Neural-network predictions for possibly hypothetical materials (not calculations):

Compound & Space group & System & Functional & Remark & Result \\
\hline
Th5Ti3Nb4Cd & Pnma & - & ML-DFT-r2SCAN & - & energy width ΔE of the hyperbolic window 0.00 eV \\
Ag2CeBr6 & R-3 & - & ML-r2SCAN+rVV10 & - & m*_DOS,h 10 mₑ \\
ordered Mg0.5Zn0.5P & P2 & - & ML-r2SCAN+rVV10 & - & Debye characteristic temperature 428 K \\
SrSnSe2 & Cm & Sb substituting for Sn (SbSn), at the chemical potential limit most favorable to the defect & ML-r2SCAN with HSE06 band edges & further charges may be stable & formation energy in the 0 charge state with the Fermi level at the valence band maximum 0.6 eV \\